Throughout this document, values are a machine-learned model's estimates of what the named functional would produce, not calculations or measurements. Some random noise has been added.

For the separation energy per unit area (after relaxation, impurity kept on the side that minimizes the energy) of Pd(111) on In2O3(11-20) (corundum structure) with a sheet density of 1.3e15 Ti atoms per cm² where the two meet (remark: not checked against measurements), ML-estimated DFT-r2SCAN yields about 3.6 J/m2.
ML-estimated r2SCAN+rVV10 | a film of Ru(0001) on BiOCl(001) (matlockite type) with 10.6 S atoms per square nanometre at the interface (remark: this method failed a lab check: a work of adhesion's change between two substrates) | interfacial work of separation (both surfaces relaxed, impurity retained by the one that binds it more strongly) | 0.5 J/m2
With ML-estimated DFT-HSE06, the binding energy (drop in energy from two distant neutral defects to one neutral pair) for a single Ta atom replacing W paired with one Au atom adsorbed on the sheet at nearest-neighbour distance in monolayer WS2 is about 1.26 eV.
If you need the work of separation for Pd(001) on NaTaO3(120) (orthorhombic perovskite type) with H at 3.4 atoms per nm² trapped beneath the film (remark: this method failed a lab check: a work of adhesion's change between two substrates), ML-estimated r2SCAN+rVV10 gives 0.8 J/m2.
For an extra Ag atom between lattice sites at the buried interface of TiSi2 (C54)-covered Ge(001) (remark: an idealized interface), the ML-estimated DFT-r2SCAN dopant segregation energy is -2.46 eV.
